Rough figures, taken from calculations and perturbed at random.

Estimated change in electron barrier height (ΔΦ_B,n) for P for Ge in the film (site 8, with 6 Ti and 1 Ge as neighbours) at a contact of amorphous Ti0.50(Si,Ge)0.50 on Si0.5Ge0.5, sample 6 (approximate r2SCAN (VASP, relaxed)): 0.2 eV.
Based on approximate r2SCAN (Ansatz, on VASP's structure, force limit: 0.01, spin orbit: False), the change in electron barrier height (ΔΦ_B,n) for Sn for Si in plane 3 (site 1, with 1 Ge and 3 Si as neighbours) at a contact of amorphous Ti0.50(Si,Ge)0.50 on Si0.5Ge0.5, sample 13 is estimated at 0.06 eV.
Approximate r2SCAN (VASP, relaxed, force limit: 0.01) change in electron barrier height (ΔΦ_B,n) for Sb for Si in plane 3 (site 2, with 4 Si as neighbours) at a contact of amorphous Ti0.62Si0.38 on Si, sample 2: about -0.2 eV.
Approximate r2SCAN (Ansatz, on VASP's structure, k points: 4) puts the change in electron barrier height (ΔΦ_B,n) for substitutional P on Si site 1 of plane 2, with 4 Si nearest neighbors, in sample 3 of an amorphous Ni0.50Si0.50 contact to Si at about -0.7 eV.
The approximate r2SCAN (VASP, unrelaxed) data give the change in electron barrier height (ΔΦ_B,n) for As for Si in plane 4 (site 2, with 4 Si as neighbours) at a contact of amorphous Ti0.50Si0.50 on Si, sample 11 as -0.62 eV.
In approximate r2SCAN (Ansatz, unrelaxed), the change in electron barrier height (ΔΦ_B,n) associated with substitutional Se on Si site 1 of plane 2, with 4 Si nearest neighbors, in sample 3 of an amorphous Ti0.33Si0.67 contact to Si is -0.6 eV.
The change in electron barrier height (ΔΦ_B,n) for substitutional Ga on Si site 2 (2 Ti and 3 Si neighbors) in layer 1 of the a-Ti0.50Si0.50/Si interface (sample 6), according to approximate r2SCAN (VASP, relaxed), is about 0.04 eV.
With exchange and correlation described by approximate HSE06 + spin-orbit coupling, the change in electron barrier height (ΔΦ_B,n) for substitutional B on Si site 10 (6 Ti and 1 Si neighbors) in the film of the amorphous Ti0.50Si0.50/Si contact (sample 17) is 0.07 eV.
With exchange and correlation described by approximate r2SCAN (VASP, relaxed), the change in electron barrier height (ΔΦ_B,n) for substitutional Sb on Si site 4 of plane 3, with 4 Si nearest neighbors, in sample 2 of an amorphous Ti0.62Si0.38 contact to Si is about -0.05 eV.
According to approximate r2SCAN (Ansatz, on VASP's structure), the change in electron barrier height (ΔΦ_B,n) for substitutional As on Si site 2 of plane 4, with 4 Si nearest neighbors, in sample 2 of an amorphous Co0.50Si0.50 contact to Si equals -0.88 eV.
For the change in electron barrier height (ΔΦ_B,n) of substitutional B on Si site 1 of plane 1, with 4 Si nearest neighbors, in sample 3 of an amorphous Ni0.50Si0.50 contact to Si, approximate r2SCAN (Ansatz, unrelaxed, k points: 2) yields 0.3 eV.
The entry for the Ge-site Al impurity in the amorphous overlayer of the Ti0.50(Si,Ge)0.50/Si0.5Ge0.5 contact (wide sample #3, site #17, neighbors Ti ×5, Ge ×1, Si ×3) records the approximate r2SCAN (VASP, unrelaxed) change in electron barrier height (ΔΦ_B,n) as 0.1 eV.
For substitutional B on Si site 1 of plane 3, with 4 Si nearest neighbors, in sample 3 of an amorphous Ti0.50Si0.50 contact to Si, the change in electron barrier height (ΔΦ_B,n) at the approximate r2SCAN (Ansatz, unrelaxed) level of theory is 0.42 eV.
If approximate HSE06 + spin-orbit coupling is used for substitutional Al on Ge site 4 (2 Ni and 2 Ge neighbors) in layer 1 of the a-Ni0.50Ge0.50/Ge interface (sample 3), the resulting change in electron barrier height (ΔΦ_B,n) is 0.21 eV.
